Values estimated by a neural network for real and hypothetical materials (not first-principles results).

Task: estimate the ML-r²SCAN+rVV10 result for Rb2As3Br (C2/c) (300 K).
Answer: percentage contribution of four-phonon processes to the scattering of heat-carrying phonons 17.6

Task: estimate the ML-r2SCAN result for ordered Hg0.8Zn0.2S (C2/m) (300 K).
Answer: percentage contribution of four-phonon processes to the scattering of heat-carrying phonons 29.2

Q: What does ML-r2SCAN give for La2InSbO7 (Imma) (at 300 K)?
A: The percentage contribution of four-phonon processes to the scattering of heat-carrying phonons is 9.4.

Q: What does ML-r²SCAN+rVV10 give for Ba10Mg3Zn2S15 (Pnma) (300 K)?
A: The percentage contribution of four-phonon processes to the scattering of heat-carrying phonons is 5.76.

Q: What does ML-r²SCAN+U give for ZnBi2O4 (Fd-3m) (at 300 K)?
A: The percentage contribution of four-phonon processes to the scattering of heat-carrying phonons is 12.4.

Task: estimate the ML-r²SCAN+U result for ZnFe2F6 (P42/mnm) (300 K).
Answer: percentage contribution of four-phonon processes to the scattering of heat-carrying phonons 11.0

Q: What does ML-r2SCAN give for Ra3CdNb2O9 (P-3m1) (300 K)?
A: The percentage contribution of four-phonon processes to the scattering of heat-carrying phonons is 12.4.

Q: What does ML-r2SCAN give for CaBF5 (C2/c) (300 K)?
A: The percentage contribution of four-phonon processes to the scattering of heat-carrying phonons is 42.6.